| compound | space group | functional | result |
|---|---|---|---|
| SrPr2Lu2O7 | Cmc21, No. 36 | ML-r2SCAN+rVV10, without spin-orbit coupling, averaged at 300 K, over all directions | ⟨m_h*⟩ 2.42 m₀ |
| Ho8Cr7SbO32 | I222, No. 23 | ML-r2SCAN+U | hole effective mass m_p* 10.2 m₀ |
| La3Si2O8F | C2/c, No. 15 | ML-r2SCAN | hole effective mass m_p* 5.0 m₀ |
| Fr2CsRb3I6 | P-4m2, No. 115 | ML-r2SCAN+rVV10 | hole effective mass m_p* 3.06 m₀ |
| ZnSbH12C16Cl4O9 | C2/m, No. 12 | ML-r2SCAN+rVV10 | hole effective mass m_p* 6.0 m₀ |
| KBaY(BO3)2 | P21/m, No. 11 | ML-r2SCAN | hole effective mass m_p* 2.25 m₀ |
| C14H14S2 | P21 | ML-r2SCAN+rVV10 | hole effective mass m_p* 5.6 m₀ |
| Ba2SrCa9O12 | R3, No. 146 | ML-r2SCAN | hole effective mass m_p* 2.01 m₀ |
| Y8Sc23TiO48 | P2, No. 3 | ML-r2SCAN+rVV10, without spin-orbit coupling, averaged at 300 K, over all directions | ⟨m_h*⟩ 41 m₀ |
| Ca8Sb7H2O30 | Cmmm | ML-HSE06 | hole effective mass m_p* 5.0 m₀ |
| SrAl2S4 | I-4, No. 82 | ML-r2SCAN | hole effective mass m_p* 2.51 m₀ |
| CoMnV4O12 | C2/m | ML-r2SCAN+U | hole effective mass m_p* 8.2 m₀ |
| Rb2CrO3(SeO3) | Pnma, No. 62 | ML-r2SCAN | hole effective mass m_p* 20.3 m₀ |
| RbWOI4 | R-3 | ML-r2SCAN+U+rVV10 | hole effective mass m_p* 1.24 m₀ |
| NiTa2F12 | P-1, No. 2 | ML-r2SCAN+U+rVV10 | hole effective mass m_p* 22.0 m₀ |
| Se21H18O7 | P1, No. 1 | ML-r2SCAN+rVV10 | hole effective mass m_p* 5.4 m₀ |